Properties predicted by machine learning for materials that may not exist (not first-principles results)

* Ta/3C-SiC (110) contact: ML-r2SCAN interfacial energy 1.5 J/m^2
* ZnCaHfO4 (No. 62): ML-HSE06 estimated energy band gap 4.9 eV
* bilayer of Cu2Br(SeH)3: ML-r2SCAN+rVV10 (remark: this method failed a lab check) ideal work of separation 0.34 J/m^2
* amorphous La0.4Ta0.3Ti0.19W0.11O2.06: ML-r2SCAN+rVV10 (remark: a learned potential made the glass) formation energy per atom (E_form) -3.3 eV atom⁻¹
* LaAgAs2O5 (No. 127): ML-r2SCAN+rVV10 estimated energy band gap 2.1 eV
* trigonal ZrTe2 (0001) on a tetragonal CdSnAs2 (110) substrate: ML-r2SCAN+rVV10 with HSE06 band edges (remark: this method failed a lab check) n-type Schottky barrier 0.0 eV
* LiGaSi2Se6 (No. 9): ML-HSEsol (remark: without LO-TO splitting) maximum zone-center phonon frequency (no LO-TO splitting) 491 cm-1
* Ho4BS3 (No. 65): ML-r2SCAN+rVV10 (remark: without LO-TO splitting) maximum zone-center phonon frequency (no LO-TO splitting) 454 cm-1
* Cs5NbS4Br2 (Amm2), (110) surface, from the bulk band edges: ML-r2SCAN+rVV10 ionization energy 4.8 eV
* rhombohedral Ni3Se2 (11-20) on an α-BaCu2S2 (100) substrate: ML-r2SCAN+rVV10 with HSE06 band edges (remark: this method failed a lab check) n-type Schottky barrier 1.3 eV
* Sr3Sb on amorphous HfO2: ML-r2SCAN (remark: a learned potential made the glass) unrelaxed Wad 2.5 J/m^2
* La2ScSi6N11 (No. 100): ML-r2SCAN G 99 GPa
* Mg3Ni(OH)6I2 (Cmm2): ML-r2SCAN+U electron effective mass 8 mₑ
* P21/c LaTaO4(001) on F-43m ZnSe(110): ML-r2SCAN+rVV10 (remark: this method failed a lab check) work of separation W_sep 0.8 J/m^2
* SeS (R-3): ML-r2SCAN static relative permittivity 7
* InGa7O12 (No. 2), N-for-O substitution (NO), under the most favorable growth conditions for the defect: ML-r2SCAN with HSE06 band edges (remark: further charges may be stable) defect formation energy E^f for a mid-gap Fermi level 2.7 eV
* YMgTiHgF11 (No. 15): ML-r2SCAN+rVV10 G 26 GPa
* CoSi2 (111)/BiOCl monolayer contact: ML-r2SCAN+rVV10 work per unit area to rigidly separate the interface 0.3 J/m^2
* amorphous As0.4Y0.28Sb0.17Ge0.15: ML-r2SCAN (remark: a learned potential made the glass) ε(0) 22
* junction between GaSb0.4375As0.5625 and InP grown on InP(110): ML-HSE06+SOC (remark: this method failed a lab check) valence band discontinuity ΔEv (positive if higher in the first layer) 0.8 eV
* Bi2OTe2(10-1) surface (No. 2): ML-r2SCAN+rVV10 ionization energy 4.9 eV
* Sc4Pt3Sn(102) surface (No. 123): ML-r2SCAN E_surf 1.2 J/m^2
* Ir3Sn (Pm-3m): ML-r2SCAN plasma frequency 4.2 eV
* Sb (0001) deposited on CaZrO3 (001): ML-r2SCAN+rVV10 (remark: this method failed a lab check) work of separation W_sep 0.4 J/m^2